Note: every value here is a machine-learned estimate of the named method's result; none was calculated or measured. Some random noise has been added.

ML-r2SCAN+rVV10 puts the relaxed work of separation for the interface between Au (111) and NiSi₂ (110) containing 2.4 atoms of fluorine per square nanometre (remark: this method has passed no lab check, and failed one on pairs that react) at 1.5 J/m2.
ML-DFT-r2SCAN | the Ru (0001)/TaB (111) stack with 11.5 atoms of chromium per square nanometre between the layers (remark: not checked against measurements) | film-substrate work of separation (including relaxation, with the impurity remaining on the surface where it is more stable) | 5.1 J/m2
System: Ni (111) on baddeleyite-type ZrO₂ (001) with oxygen at an areal density of 6.2 nm^-2 trapped beneath the film (remark: this method failed a lab check: a work of adhesion's change between two substrates); functional: ML-r2SCAN+rVV10; film-substrate work of separation (including relaxation, with the impurity remaining on the surface where it is more stable): about 1.2 J/m2.
We consider Ag (111) on LiAlO₂ (100) with hydrogen at an areal density of 4.7 nm^-2 between them (remark: this method failed a lab check: a work of adhesion's change between two substrates), for which the ML-r2SCAN+rVV10 relaxed separation work (lower of the values for leaving the impurity on the film or on the substrate) is about 0.4 J/m2.
The entry for Ru (0001) deposited over carbon at 12.5 atoms per nm² on ε-TaN-type TaN (112̄0) (remark: this method has passed no lab check, and failed one on pairs that react) records the ML-r2SCAN+rVV10 work of separation (relaxed, with the impurity staying on whichever surface gives the lower energy) as about 2.2 J/m2.
As for the Pt (001)-on-baddeleyite-type HfO₂ (1̄11) interface carrying an amount of fluorine equivalent to 0.22 ML (remark: not checked against measurements), the relaxed work of separation (cost per unit area of detaching the film, with the impurity on the more favourable face) with ML-DFT-r2SCAN comes out at about 1.19 J/m2.
The table lists the ML-r2SCAN+rVV10 relaxed interfacial work of separation for the Au (001)/Sc₂O₃ (110) interface with 7.3 atoms of oxygen per square nanometre (remark: this method failed a lab check: a work of adhesion's change between two substrates) as 1.3 J/m2.
System: a layer of Mg (0001) on a substrate of W-terminated WC (0001) with chromium at 10.6 atoms per nm² sandwiched between them (remark: this method has passed no lab check, and failed one on pairs that react); functional: ML-r2SCAN+rVV10; film-substrate work of separation (including relaxation, with the impurity remaining on the surface where it is more stable): about 2.6 J/m2.
The ML-r2SCAN+rVV10 data give the relaxed film-substrate work of separation for IrO₂ (100) coated with Au (001), with 1.1e15 oxygen atoms per square centimetre at the boundary (remark: this method has passed no lab check, and failed one on pairs that react) as about 1.79 J/m2.
